Surrogate-model predictions for materials that may not exist (not simulated directly):

* CoZnMgF6 [P-31c, #163], one cobalt and one magnesium atom with their lattice sites swapped, charge: 0: ML-r2SCAN+U E_f (close antisite pair) 0.3 eV
* TaSrF7 [P21/m, #11], one tantalum and one strontium atom with their lattice sites swapped, charge: 0: ML-r2SCAN meta-GGA E_f (close antisite pair) 4.9 eV
* Au2ZrPd [P4mm, #99], one palladium and one zirconium atom with their lattice sites swapped, charge: 0: ML-r2SCAN meta-GGA E_f (close antisite pair) 1.6 eV
* Ni11Si5 [R32, #155], one nickel and one silicon atom with their lattice sites swapped, charge: 0: ML-r2SCAN meta-GGA E_f (close antisite pair) 1.6 eV
* WLa2O6 [P212121, #19], one lanthanum and one tungsten atom with their lattice sites swapped, charge: 0: ML-r2SCAN meta-GGA E_f (close antisite pair) 3.2 eV
* Mo4Cr2O11 [R-3c, #167], one chromium and one molybdenum atom with their lattice sites swapped, charge: 0: ML-r2SCAN meta-GGA E_f (close antisite pair) 1.6 eV
* MoCoTeO6 [P21212, #18], one cobalt and one tellurium atom with their lattice sites swapped, charge: 0: ML-r2SCAN+U+rVV10 E_f (close antisite pair) 2.1 eV
* CuNiTi2Si2 [P-6m2, #187], one copper and one nickel atom with their lattice sites swapped, charge: 0: ML-r2SCAN meta-GGA E_f (close antisite pair) 0.0 eV
* GaFe5 [P4/mmm], Fe and Ga on each other's sites, charge: 0: ML-r2SCAN meta-GGA E_f (close antisite pair) 0.0 eV
* Al4PdRhSr2 [Amm2, #38], one strontium and one rhodium atom with their lattice sites swapped, charge: 0: ML-r2SCAN meta-GGA E_f (close antisite pair) 3.3 eV
* Ga4Ni3Sr3 [C2/m, #12], one gallium and one nickel atom with their lattice sites swapped, charge: 0: ML-r2SCAN meta-GGA E_f (close antisite pair) 0.9 eV
* Ba10Sn6Rh5 [P63/mmc], Ba and Sn on each other's sites, charge: 0: ML-r2SCAN meta-GGA E_f (close antisite pair) 1.9 eV
* SnAu [Pnma, #62], one tin and one gold atom with their lattice sites swapped, charge: 0: ML-r2SCAN meta-GGA E_f (close antisite pair) 1.0 eV
* La24Y5 [I-43m, #217], one lanthanum and one yttrium atom with their lattice sites swapped, charge: 0: ML-r2SCAN meta-GGA E_f (close antisite pair) 0.0 eV
* Pd5Al6 [Immm], Al and Pd on each other's sites, charge: 0: ML-r2SCAN meta-GGA E_f (close antisite pair) 1.3 eV
* PuAl2CeO6 [C2, #5], one cerium and one aluminum atom with their lattice sites swapped, charge: 0: ML-r2SCAN+U E_f (close antisite pair) 3.6 eV
* Ag2CaGe [P4/nmm, #129], one germanium and one silver atom with their lattice sites swapped, charge: 0: ML-r2SCAN meta-GGA E_f (close antisite pair) 0.8 eV
* alpha-Mg2GeO4, one magnesium and one germanium atom with their lattice sites swapped, charge: 0: ML-r2SCAN meta-GGA E_f (close antisite pair) 3.4 eV
* Co20Fe3B6 [Fm-3m, #225], one cobalt and one iron atom with their lattice sites swapped, charge: 0: ML-r2SCAN meta-GGA E_f (close antisite pair) -0.1 eV
* HfSe [Pnma, #62], one selenium and one hafnium atom with their lattice sites swapped, charge: 0: ML-r2SCAN meta-GGA E_f (close antisite pair) 6.0 eV
* ordered Ga0.875In0.125Sb [F-43m, #216], one indium and one gallium atom with their lattice sites swapped, charge: 0: ML-r2SCAN+rVV10 E_f (close antisite pair) -0.1 eV
* W3In2O12 [Pbcn, #60], one indium and one tungsten atom with their lattice sites swapped, charge: 0: ML-r2SCAN meta-GGA E_f (close antisite pair) 4.9 eV
* PdCuSe2 [C2/m, #12], one palladium and one copper atom with their lattice sites swapped, charge: 0: ML-r2SCAN meta-GGA E_f (close antisite pair) 0.7 eV
* La6CuSi3Pd2O18 [C2/m, #12], one palladium and one lanthanum atom with their lattice sites swapped, charge: 0: ML-r2SCAN meta-GGA E_f (close antisite pair) 3.0 eV
* TiCo6P4 [P-6m2], Ti and Co on each other's sites, charge: 0: ML-r2SCAN meta-GGA E_f (close antisite pair) 1.7 eV
* Ta3ThC4 [Pm-3m, #221], one thorium and one tantalum atom with their lattice sites swapped, charge: 0: ML-r2SCAN meta-GGA E_f (close antisite pair) 0.4 eV
* Lu6OsO8 [Fm-3m], Lu and Os on each other's sites, charge: 0: ML-r2SCAN meta-GGA E_f (close antisite pair) 4.6 eV
* WMo2FeC4 [I4/mcm, #140], one tungsten and one molybdenum atom with their lattice sites swapped, charge: 0: ML-r2SCAN meta-GGA E_f (close antisite pair) -0.1 eV
* Al2GeS [I-42d, #122], one germanium and one aluminum atom with their lattice sites swapped, charge: 0: ML-r2SCAN+rVV10 E_f (close antisite pair) 1.9 eV
* Ni6Zn36Y5La [I4/mmm, #139], one yttrium and one zinc atom with their lattice sites swapped, charge: 0: ML-r2SCAN meta-GGA E_f (close antisite pair) 2.1 eV
* V3W3Mo2 [Immm], Mo and V on each other's sites, charge: 0: ML-r2SCAN meta-GGA E_f (close antisite pair) 0.0 eV
* IrMn [P213, #198], one manganese and one iridium atom with their lattice sites swapped, charge: 0: ML-r2SCAN meta-GGA E_f (close antisite pair) 1.0 eV